These calculated values have been blurred a little, so none is exact.

The approximate hybrid DFT (HSE06) result for the highest solute-jump saddle-point energy E_sp of In-vacancy-assisted migration of In-site Ca in In2O3 (Ia-3, bixbyite, net charge -4) (remark: The guest and the vacancy have formal charges of one sign, so they may repel, and be kept together only by the definition) is about 1.5 eV.
In this work, the highest solute-jump saddle-point energy E_sp for P migration by the vacancy mechanism in GaAs (F-43m, zinc-blende, on As's site, paired with a vacancy of As, charge -1) at the approximate DFT (r2SCAN) level is about 2.5 eV.
Using approximate DFT (r2SCAN), we find that the highest solute-jump saddle-point energy E_sp for Na migration by the vacancy mechanism in ZnO (P63mc, wurtzite, on Zn's site, paired with a vacancy of Zn, charge -3) (remark: The guest and the vacancy have formal charges of one sign, so they may repel, and be kept together only by the definition) is 0.6 eV.
At the approximate hybrid DFT (HSE06) level, the highest solute-jump saddle-point energy E_sp for O-vacancy-assisted migration of O-site N in Sc2O3 (Ia-3, bixbyite, singly positive) is about 1.63 eV.
The highest solute-jump saddle-point energy E_sp obtained with approximate DFT (r2SCAN) for Al migration by the vacancy mechanism in SiC (P63mc, 4H, on Si's site, paired with a vacancy of Si, charge -1, unpaired electrons: 2) is 3.91 eV.
Our approximate hybrid DFT (HSE06) estimate of the highest solute-jump saddle-point energy E_sp for F migration by the vacancy mechanism in LiTaO3 (R3c, rhombohedral, on O's site, paired with a vacancy of O, charge +3) (remark: The guest and the vacancy have formal charges of one sign, so they may repel, and be kept together only by the definition) is 0.46 eV.
The approximate DFT (r2SCAN) prediction for the highest solute-jump saddle-point energy E_sp of Ni-vacancy-assisted migration of Ni-site Sn in Ni (Fm-3m, fcc) is about 0.5 eV.
For the highest solute-jump saddle-point energy E_sp for Co-vacancy-assisted migration of Co-site Re in CoSi2 (Fm-3m, fluorite-type), the approximate DFT (r2SCAN) value is about 2.21 eV.
When Ga-vacancy-assisted migration of Ga-site Be in GaAs (F-43m, zinc-blende, net charge -4) (remark: The guest and the vacancy have formal charges of one sign, so they may repel, and be kept together only by the definition) is treated with approximate hybrid DFT (HSE06), the highest solute-jump saddle-point energy E_sp is about 2.18 eV.
According to approximate DFT (r2SCAN), the highest solute-jump saddle-point energy E_sp for O-vacancy-assisted migration of O-site N in Al2O3 (R-3c, corundum, singly negative) (remark: At the highest saddle the closed shell isn't the lowest electronic state) equals 4.93 eV.
